Calculated results with some random noise added

2H-WSe2 (P63/mmc), Re on W's site next to a vacancy of W; approximate HSE06; transition level for 0/-1 relative to the VBM: 0.49 eV
zinc-blende CdTe (F-43m), Cl on Te's site next to In on Cd's site; approximate HSE06; position of the +2/0 level above the VBM: 1.56 eV
wurtzite AlN (P63mc), complex of C at a N site and a vacancy on the Al site; approximate HSE06 (remark: C_N–v_Al(+2) can rearrange into a lower defect; C_N–v_Al(+2) may not be converged; C_N–v_Al can rearrange into a lower defect); (+2/-2) level measured from the valence band maximum: 2.72 eV
zinc-blende InP, nearest-neighbour pair of substitutional Be on the In site and P at a site normally held by In; approximate HSE06; transition level above valence band (+1/0): 1.09 eV
alpha-quartz SiO2, complex of B substituting for Si and a C_O substitution; approximate HSE06 (remark: B_Si–C_O(+3) may not be converged; the host may rearrange around B_Si–C_O(+3)); +3/+1 level, VBM-referenced: 1.63 eV
θ-Al2O3, F atom occupying an O site paired with a missing Al atom; approximate HSE06; location of ε(+1/0) above the valence band edge: 1.29 eV
monoclinic Ga2O3, Ga vacancy; approximate HSE06 (remark: the host may rearrange around v_Ga(-2); v_Ga can rearrange into a lower defect); transition level above valence band (-1/-2): 2.35 eV
hafnon (HfSiO4), F at a site normally held by O and the H interstitial side by side; approximate HSE06; E(+2/0) − E_VBM: 3.87 eV
wurtzite GaN, gallium interstitial beside substitutional aluminum on the gallium sublattice; approximate HSE06 (remark: Al_Ga–Ga_i(+3) has rearranged away from the named sites; the host may rearrange around Al_Ga–Ga_i(+1)); transition level above valence band (+3/+1): 1.86 eV
diamond, H_i interstitial; approximate HSE06; 0/-1 level relative to the VBM: 4.12 eV
h-BN, B at a site normally held by N as a nearest neighbour of a single Mg atom replacing B; approximate HSE06; ε(+1/0) referenced to the valence band edge: 3.06 eV
silicon, V_Si vacancy; approximate HSE06; +1/0 thermodynamic level (from VBM): 0.48 eV